Estimated by a model fitted to DFT

Fe on Al's site next to a vacancy of Al in α-Al2O3 (R-3c) was studied in surrogate HSE06 (remark: shallow levels aren't counted), where its ε(+3/+2) referenced to the valence band edge equals 0.09 eV.
Within ML-predicted HSE06, yttrium on the hafnium site beside tungsten replacing a hafnium atom in HfO2 (Pca21) (remark: shallow levels aren't counted) is found to have a transition level above valence band (-5/-7) of 5.89 eV.